Estimates from a network trained on simulations for possibly hypothetical materials (not simulated directly)

Calculations on rhombohedral Cu3Zn2Ti2 (R-3m) with ML-DFT (r2SCAN) yield a formation energy of -0.12 eV/atom.
With ML-DFT (r2SCAN), we obtain for cubic HfZr2Al3Au (F-43m) a formation energy of -0.54 eV/atom.
With ML-DFT (r2SCAN), we obtain for rhombohedral SrMg2Zn2Sn2 (R-3m) a formation energy of -0.31 eV/atom.
With ML-r²SCAN+rVV10, we obtain for ZrSi2S6 (C2/c) a formation energy of -1.03 eV/atom.
With ML-DFT (r2SCAN), we obtain for monoclinic Ca8Al3Zn3Rh4 (C2/m) a formation energy of -0.47 eV/atom.
Calculations on triclinic C8H19Pa3O2CrSn2 (P-1) with ML-r²SCAN+rVV10 yield a formation energy of -0.45 eV/atom.
With ML-DFT (r2SCAN), we obtain for orthorhombic ZnRhAu (Cmmm) a formation energy of -0.23 eV/atom.
Calculations on rhombohedral Mg11As4Te5 (R-3m) with ML-DFT (r2SCAN) yield a formation energy of -0.87 eV/atom.